A fitted model's guesses (not calculations)

When P63/mmc WB2(0001) on I4/mcm CuAl2(110) is calculated with ML-r2SCAN+rVV10, the contact potential Vc is 0.4 eV.
When triclinic Ti3MoN5 (P-1, No. 2) is calculated with ML-r2SCAN, the max. plasma freq. is 3.3 eV.
When CsFeH4 (Fdd2) is calculated with ML-r2SCAN, the energy offset of the second conduction band from the first is 0.3 eV.
When orthorhombic CsNH2SeO3 (Pnma, No. 62) is calculated with ML-r2SCAN + SOC, the energy separation of the spin-split valence bands is 0.0 meV.